Estimates, from a fitted model

Hint: BaCoNiAs2 (I4/mmm) has an ML-estimated lattice constant a of 3.890 Å.

Hint: Mg₂SnB (P6₃/mmc) has an ML-estimated lattice constant a of 3.961 Å.

Hint: ScRh₂ (P6₃/mmc) has an ML-estimated lattice constant a of 6.64 Å.

Hint: K₄SrBr₆ (P4/mnc) has an ML-estimated lattice constant a of 10.02 Å.